C8H4O4Sn [C2, No. 5] by ML-r2SCAN (remark: without LO-TO splitting) → ω_max(Γ) 3178 cm^-1
crystalline Re3Zn/ZrO2 interface, interfacial oxygen 2 nm⁻² by ML-r2SCAN (remark: a learned potential made the glass; this method failed a lab check) → metal gate effective work function 4.4 eV
CrTi/HfSiO4 interface by ML-r2SCAN (remark: a learned potential made the glass) → unrelaxed work of separation 2.8 J m-2
Ir2 Mg1 Si2 [I4/mmm, No. 139] by ML-r2SCAN → bulk modulus 178 GPa
As2 Ca1 Mg1 O2 Sc2 [P-1, No. 2], (100)-oriented surface by ML-r²SCAN+rVV10 → surface energy per unit area 0.9 J m-2
non-crystalline (TiO2)0.763(ZrO2)0.161(Al2O3)0.075 by ML-r²SCAN+rVV10 (remark: a learned potential made the glass) → density ρ 4.1 g/cm3
Ca2 Co2 O9 [C2/c, No. 15], (11-1)-oriented surface, from the bulk band edges by ML-r2SCAN → VBM depth below vacuum 6.1 eV
Al0.6875Ga0.3125As0.5P0.5/Zn0.875Mg0.125Se0.75Te0.25 heterostructure, (001) orientation, at the in-plane lattice constant of In0.5625Al0.4375P by ML-HSE06 + SOC (remark: this method failed a lab check) → conduction band lineup (Zn0.875Mg0.125Se0.75Te0.25 measured from Al0.6875Ga0.3125As0.5P0.5) 0.1 eV
BaZr0.75Ti0.25O3/Sr0.5Pb0.5SnO3 heterostructure, (001) orientation, at the in-plane lattice constant of NdScO3 by an ML model of a dielectric-dependent hybrid + SOC (remark: this method failed a lab check) → conduction band lineup (Sr0.5Pb0.5SnO3 measured from BaZr0.75Ti0.25O3) -0.4 eV
Ca4 Ge1 Sb4 [P42/nmc, No. 137] by ML-r2SCAN → bulk modulus 39 GPa
non-crystalline (CaO)0.39(TiO2)0.27(HfO2)0.19(ZrO2)0.15 by ML-r2SCAN (remark: a learned potential made the glass) → ε_s 19
Cu4 O24 Ru1 U1 V6 [P21/c, No. 14], Va(O)^0 defect, O-rich growth conditions by ML-r²SCAN+U → E_f 2.5 eV